Surrogate-model predictions for real and hypothetical materials.

When Co$_{89}$Hf$_{7}$Zr$_{4}$ metallic glass is calculated with ML-r2SCAN (remark: a learned potential made the glass; the modulus is about 15% above a fully relaxed glass's), the elastic modulus (E) is 152 GPa.

When amorphous Sn63Ga25W7In5 oxide is calculated with ML-r²SCAN+rVV10 (remark: a learned potential made the glass), the elastic modulus (E) is 122 GPa.

When a-(Al$_{2}$O$_{3}$)$_{0.515}$(SiO$_{2}$)$_{0.318}$(TiO$_{2}$)$_{0.167}$ is calculated with ML-r²SCAN+rVV10 (remark: a learned potential made the glass), the elastic modulus (E) is 129 GPa.

When a-Si$_{7}$B$_{34}$C$_{35}$N$_{24}$ (at.%, 2.765 g/cm3) is calculated with ML-r²SCAN+rVV10 (remark: a learned potential made the glass), the elastic modulus (E) is 342 GPa.

When a-Y$_{0.57}$Ta$_{0.43}$O$_{0.772}$N$_{0.772}$ is calculated with ML-r²SCAN+rVV10 (remark: a learned potential made the glass), the elastic modulus (E) is 120 GPa.

When a-Sr$_{0.68}$Mg$_{0.17}$Ba$_{0.15}$O$_{0.256}$N$_{0.496}$ is calculated with ML-r²SCAN+rVV10 (remark: a learned potential made the glass), the elastic modulus (E) is 40.2 GPa.

We ran ML-r²SCAN+rVV10 on amorphous Hf54Al19Nb20Si7 oxynitride with 50% N (remark: a learned potential made the glass) and found that its elastic modulus (E) is 160 GPa.

We ran ML-r²SCAN+rVV10 on a-(Al$_{2}$O$_{3}$)$_{0.391}$(SiO$_{2}$)$_{0.438}$(Nb$_{2}$O$_{5}$)$_{0.172}$ (remark: a learned potential made the glass) and found that its elastic modulus (E) is 95 GPa.